Properties predicted by machine learning

formula  symmetry  system  method  remark  result
TiN(001) in contact with SrMoO4(112) (scheelite type)  -  -  ML-r2SCAN+rVV10  this method failed a lab check  work of separation 0.90 J m⁻²
SiTe2(01-11) on top of SiC(110) [F-43m]  -  -  ML-r2SCAN+rVV10 with HSE06 band edges  this method failed a lab check  ΦBn 0.44 eV
Rh2PdCu9  P4/mmm  neutral point defect V_Pd, Pd-rich conditions  ML-r2SCAN meta-GGA  -  defect formation energy 1.63 eV
amorphous Ag2Se61Si37  -  -  ML-r2SCAN meta-GGA  a learned potential made the glass  static relative permittivity 6.61
La2Pd5Si3  P4mm  -  ML-r2SCAN meta-GGA  -  shear modulus of elasticity 39.8 GPa
In0.8125Al0.1875As0.5P0.5/AlAs grown on GaAs(001)  -  -  ML-HSE06+SOC  this method failed a lab check  band offset VBM(In0.8125Al0.1875As0.5P0.5) − VBM(AlAs) 0.43 eV
TcSr/ZrO2  -  -  ML-r2SCAN meta-GGA  a learned potential made the glass; this method failed a lab check  gate electrode EWF 3.55 eV
interface between ScNi2Ga and α-Ga2O3(0001)  -  -  ML-r2SCAN meta-GGA  -  interfacial energy -1.90 J m⁻²
HgN3  P21/c  -  ML-r2SCAN+rVV10  -  enthalpy of formation 0.26 eV atom⁻¹
interface between W2B and SiGe(001)  -  -  ML-r2SCAN with HSE06 band edges  this method failed a lab check  ΦBn 0.65 eV
monolayer PdS2 on ZrC(100)  -  -  ML-r2SCAN+rVV10 with HSE06 band edges  this method failed a lab check  ΦBn 0.53 eV
interface between Cr3Si and CdZnTe2(110)  -  -  ML-r2SCAN meta-GGA  -  interfacial energy 2.20 J m⁻²
tetragonal ZrO2(100) on a CaPtO3(011) substrate  -  -  ML-r2SCAN+rVV10 with HSE06 band edges  -  band offset VBM(ZrO2) − VBM(CaPtO3) -1.18 eV
LiCaV3MoO12  C2/m  neutral point defect Vac_Li, Li-rich conditions  ML-r2SCAN meta-GGA  -  defect formation energy 6.04 eV
(Dy,Ho)Ox-inserted amorphous SiO2/HfO2 (inserted cations: 75% Dy, 25% Ho)  -  -  ML-r2SCAN meta-GGA  a learned potential made the glass; this method failed a lab check; the HfO2 is largely crystalline  ΔVt -0.374 V
Te0.55Sc0.45O1.78 glass  -  -  ML-r2SCAN+rVV10  a learned potential made the glass  density ρ 4.82 g cm⁻³